Surrogate-model predictions

- Rb<sub>2</sub>TeCl<sub>6</sub> (100) [Fm-3m] with a Bi<sub>12</sub>SiO<sub>20</sub> (100) [I23] overlayer: ML-predicted r²SCAN+rVV10 work of separation 0.33 J/m²
- Cu<sub>3</sub>Al (001) [Pmmn] with a VNi<sub>3</sub> (001) [I4/mmm] overlayer: ML-predicted r²SCAN+rVV10 work of separation 3.82 J/m²
- Fm-3m Co(110) on R-3m Bi4Se3(0001): ML-predicted r²SCAN+rVV10 work of separation 1.93 J/m²
- ZrTe (11-20) [P-6m2] with a LaGa<sub>2</sub> (10-11) [P6/mmm] overlayer: ML-predicted r²SCAN+rVV10 work of separation 1.37 J/m²
- GaO<sub>2</sub>H (100) [Pnma] with a TiB<sub>2</sub> (10-11) [P6/mmm] overlayer: ML-predicted r²SCAN+rVV10 (remark: this method failed a lab check: work of separation) work of separation 1.07 J/m²
- AgScO<sub>2</sub> (01-12) [R-3m] with a CdO (100) [Fm-3m] overlayer: ML-predicted r²SCAN+rVV10 work of separation 1.47 J/m²
- CoAl (110) [Pm-3m] with a Mg (10-11) [P6<sub>3</sub>/mmc] overlayer: ML-predicted r²SCAN+rVV10 work of separation 2.44 J/m²
- LuTaO<sub>4</sub> (010) [P2/c] with a CaMoO<sub>4</sub> (112) [I4<sub>1</sub>/a] overlayer: ML-predicted r²SCAN+rVV10 work of separation 1.06 J/m²
- RuSi (100) [P2<sub>1</sub>3] with a V<sub>3</sub>Sn (100) [Pm-3n] overlayer: ML-predicted r²SCAN+rVV10 (remark: this method failed a lab check: work of separation) work of separation 4.54 J/m²
- InTe (111) [Fm-3m] with a WC (11-20) [P-6m2] overlayer: ML-predicted r²SCAN+rVV10 work of separation 1.93 J/m²
- HfGeTe<sub>4</sub> (010) [Cmc2<sub>1</sub>] with a MoO<sub>3</sub> (100) [Pnma] overlayer: ML-predicted r²SCAN+rVV10 work of separation 0.23 J/m²
- Im-3m W(110) on Cc Ga2S3(010): ML-predicted r²SCAN+rVV10 (remark: this method failed a lab check: work of separation) work of separation 1.76 J/m²
- BaO (100) [Fm-3m] with a Mo<sub>2</sub>N (001) [I4<sub>1</sub>/amd] overlayer: ML-predicted r²SCAN+rVV10 (remark: this method failed a lab check: work of separation) work of separation 1.08 J/m²
- OsSi (100) [P2<sub>1</sub>3] with a PrScO<sub>3</sub> (100) [Pnma] overlayer: ML-predicted r²SCAN+rVV10 work of separation 2.14 J/m²
- Pr<sub>2</sub>O<sub>2</sub>Te (103) [I4/mmm] with a Ta<sub>3</sub>AlC<sub>2</sub> (0001) [P6<sub>3</sub>/mmc] overlayer: ML-predicted r²SCAN+rVV10 (remark: this method failed a lab check: work of separation) work of separation 1.94 J/m²
- Fm-3m Fe3Al(100) on Im-3m Fe(100): ML-predicted r²SCAN+rVV10 work of separation 6.46 J/m²
- FeRh (111) [Pm-3m] with a ScS (100) [Fm-3m] overlayer: ML-predicted r²SCAN+rVV10 work of separation 2.06 J/m²
- Fe<sub>3</sub>O<sub>4</sub> (110) [Fd-3m] with an Ag (110) [Fm-3m] overlayer: ML-predicted r²SCAN+rVV10 work of separation 1.29 J/m²
- Pm-3m SmRh(111) on P-3m1 Ba5Ta4O15(0001): ML-predicted r²SCAN+rVV10 (remark: this method failed a lab check: work of separation) work of separation 1.67 J/m²
- Co (0001)/lithium niobate-structured LiTaO<sub>3</sub> (11−20) stack: ML-predicted r²SCAN+rVV10 (remark: this method failed a lab check: a work of adhesion's change between two substrates) work of separation 1.55 J/m²
- Pm-3m Ti3AlC(110) on P63/mmc Ti2AlN(0001): ML-predicted r²SCAN+rVV10 work of separation 4.32 J/m²
- NaCl (100) [Fm-3m] with a Ba<sub>2</sub>ZrS<sub>4</sub> (001) [I4/mmm] overlayer: ML-predicted r²SCAN+rVV10 work of separation 0.33 J/m²
- In (001) [I4/mmm] with a Ti<sub>8</sub>C<sub>5</sub> (01-15) [R-3m] overlayer: ML-predicted r²SCAN+rVV10 work of separation 2.42 J/m²
- MoSi<sub>2</sub> (001) [I4/mmm] with a Zr<sub>2</sub>Si (001) [I4/mcm] overlayer: ML-predicted r²SCAN+rVV10 work of separation 4.25 J/m²